Surrogate-model predictions

We ran ML-predicted r²SCAN+rVV10 on the GdTaO4(001)/TlF(100) interface and found that its work per unit area to separate the interface into two free surfaces is 0.45 J/m^2.
When P63/mmc V2AlC(0001) on C2/m BiSe2(100) is calculated with ML-predicted r²SCAN+rVV10 (remark: this method failed a lab check: work of separation), the work per unit area to separate the interface into two free surfaces is 3.45 J/m^2.